| crystal | space group | case | method | E_form [eV] |
|---|---|---|---|---|
| Ra₃NiRu₂O₉ | P1 | neutral missing Ra atom, radium chemical potential at its upper limit | ML-r2SCAN+U | 7.84 |
| Ca2LaAgSbF5 | P21 | neutral F vacancy, F-rich | ML-r2SCAN+rVV10 | 6.52 |
| Ba₁₂Zn₁₁NiPd₂ | Fm3̄m | neutral missing Ni atom, nickel chemical potential at its upper limit | ML-r2SCAN | 0.30 |
| MgNiP₂W₂ | P4/mmm | neutral missing W atom, tungsten chemical potential at its upper limit | ML-r2SCAN | 0.65 |
| La₆UN₈ | Fm3̄m | neutral missing N atom, nitrogen chemical potential at its upper limit | ML-r2SCAN | 1.87 |
| GeAs₂O₇ | P2₁ | neutral missing O atom, oxygen chemical potential at its upper limit | ML-r2SCAN | 2.04 |
| Rb₃CuF₅ | I4/mcm | neutral missing F atom, fluorine chemical potential at its upper limit | ML-r2SCAN+U | 4.00 |
| La(OH)₂I | Pm | neutral missing La atom, lanthanum chemical potential at its upper limit | ML-r2SCAN | 10.96 |
| Ga₃₁O₄₅(BO₃) | P1 | neutral missing O atom, oxygen chemical potential at its upper limit | ML-r2SCAN | 4.19 |
| Sc₃CrN₅ | I4/mcm | neutral missing N atom, nitrogen chemical potential at its upper limit | ML-r2SCAN+rVV10 | 0.73 |
| α-strontium metatantalate | - | neutral missing O atom, oxygen chemical potential at its upper limit | ML-r2SCAN | 6.50 |
| La₂Nb₂O₅S₂ | I4/mmm | neutral missing O atom, oxygen chemical potential at its upper limit | ML-r2SCAN | 5.68 |
| W₂GaC | P6₃/mmc | neutral missing Ga atom, gallium chemical potential at its upper limit | ML-r2SCAN | 0.60 |
| CrMnIrGa | F4̄3m | neutral missing Ir atom, iridium chemical potential at its upper limit | ML-r2SCAN | 1.67 |
| FeNiRh₄In₂ | P4/mmm | neutral missing Ni atom, nickel chemical potential at its upper limit | ML-r2SCAN | 0.88 |
| CaLaCoVO₆ | Pc | neutral missing Co atom, cobalt chemical potential at its upper limit | ML-r2SCAN+U | 3.29 |